Zn2SnGeN4 (#33), (120) surface plane, from the bulk band edges / ML-HSE06 / ionization potential 6.27 eV
ordered Zr0.5Ti0.5O2 (#2), (-431) surface plane, from the bulk band edges / ML-r2SCAN+U / ionization potential 7.59 eV
KAsBr6 (#148), (14-50) surface plane, from the bulk band edges / ML-r²SCAN / ionization potential 6.74 eV
HgGa4P4Se (R3m), (01-18) surface, from the bulk band edges / ML-HSE06 / ionization potential 5.52 eV
BaY2TiO6 (#62), (100) surface plane, from the bulk band edges / ML-HSE06 / ionization potential 5.97 eV
K2UW2O10 (#62), (011) surface plane, from the bulk band edges / ML-HSE06 / ionization potential 7.92 eV
MgV2F12 (#147), (0001) surface plane, from the bulk band edges / ML-HSE06 / ionization potential 11.91 eV
ordered Cd0.5Zn0.5Se (#122), (102) surface plane, from the bulk band edges / ML-HSE06 / ionization potential 6.27 eV
Rb3GaBi4S3F12 (#164), (10-12) surface plane, from the bulk band edges / ML-r²SCAN / ionization potential 5.85 eV
La16V7Ni5GeO35 (Pm), (001) surface, from the bulk band edges / ML-r2SCAN+U / ionization potential 2.81 eV
Ca2Zn2P3 (#12), (001) surface plane, from the bulk band edges / ML-HSE06 / ionization potential 3.68 eV
Zn2P2Te6 (#12), (31-1) surface plane, from the bulk band edges / ML-r2SCAN+rVV10 / ionization potential 5.25 eV